# Neural-network predictions for known or invented materials (not simulated directly)

[ML-DFT (r2SCAN)] Au₁₄Bi₂Ga₁₁Zn₃ (space group #44): plasma frequency = 4.80 eV
[ML-DFT (r2SCAN)] AuAs3 (space group Pmm2): plasma frequency = 7.32 eV
[ML-DFT (r2SCAN)] BaCa₂SrZn (space group #123): plasma frequency = 2.43 eV
[ML-DFT (r2SCAN)] Al₂CrIr₂NiZr₂ (space group #115): plasma frequency = 2.64 eV
[ML-DFT (r2SCAN)] SSi₂Te₃Y₆ (space group #160): plasma frequency = 2.93 eV
[ML-DFT (r2SCAN)] CaMg₁₄Ti (space group #123): plasma frequency = 3.64 eV
[ML-DFT (r2SCAN)] AgMgPb₂Sr (space group #119): plasma frequency = 4.07 eV
[ML-DFT (r2SCAN)] Ce4AuZn2 (space group Cmcm): plasma frequency = 1.94 eV
[ML-DFT (r2SCAN)] Be₂Co₃FeHf₂P₂Sb₂ (space group #186): plasma frequency = 1.93 eV
[ML-DFT (r2SCAN)] Sr3Pt2Al4 (space group C2/m): plasma frequency = 3.41 eV
[ML-DFT (r2SCAN)] AlMnPd₂ (space group #123): plasma frequency = 5.23 eV
[ML-DFT (r2SCAN)] Hf₅In₂La₄Ni₈Te₁₀ (space group #69): plasma frequency = 1.24 eV